About these data: all values are estimated by a machine-learned model of the named method and are neither calculated nor measured. Some random noise has been added.

The binding energy (energy released when two neutral defects form a neutral pair) that surrogate HSE assigns to a complex of an adsorbed Au atom and one Ti atom adsorbed on the sheet at nearest-neighbour separation in 1L MoTe2 is about 1.50 eV.
Within the surrogate HSE approximation, the Eb (energy cost of separating the pair) for neutral pair from neutral constituents for the Se-W pair (Se_O–W_i) in sinoite (disilicon dinitride oxide) takes the value 0.35 eV.
Surrogate HSE | the Pd interstitial adjacent to the Ni interstitial in θ-aluminum oxide (C2/m) | binding energy (positive if they attract) (between neutral defects) | 1.9 eV
Surrogate HSE | Sn substituting for Te directly beside the Na adatom in 1L MoTe2 (remark: all defects neutral) | pairwise binding energy | 1.5 eV
Density functional theory with surrogate HSE puts the pairing energy (neutral pair from neutral constituents, energy cost of separating the pair) for B on Hf's site next to Se on O's site in HfSiO4 (I41/amd) at 3.0 eV.
In surrogate HSE, the binding energy (positive if they attract) (between neutral defects) associated with the barium-gold pair (Ba_Hf–Auᵢ) in monoclinic HfO₂ (P2₁/c) is 2.5 eV.
At the surrogate HSE level, the pair binding energy (isolated defects minus complex) for neutral defects for the Bi_O-C_Ti complex in rutile (TiO2) is about 2.5 eV.
The surrogate HSE prediction for the binding energy (neutral defects, positive means attraction) of gold substituting for silicon next to nitrogen substituting for oxygen in alpha-quartz SiO<sub>2</sub> is about 1.8 eV.
Here the E_bind for neutral defects (positive = bound) for the complex formed by a Si dopant on an O site and a F dopant on an O site in anatase (TiO2) is given by surrogate HSE as 0.69 eV.
Next is the tantalum–carbon complex (Ta_i–C_Zn) in SeZn, where surrogate HSE puts the association energy (neutral defects, positive if bound) at about 4.9 eV.
Within the surrogate HSE approximation, the E_b (neutral pair from neutral constituents, positive means attraction) for Pd on La's site next to interstitial S in hexagonal La2O3 (P-3m1) takes the value 2.1 eV.
The pairing energy for neutral pair from neutral constituents (energy released on pairing) obtained with surrogate HSE for the complex formed by Mo on the In site and interstitial S in CuAu-I ordered InGaAs2 (long-range-ordered alloy) is 1.0 eV.
According to surrogate HSE, the binding energy (positive if they attract) (between neutral defects) for the complex formed by zirconium at an interstitial site and a substitutional nickel impurity at the aluminum site in rhombohedral LaAlO3 (#167) equals 7.63 eV.
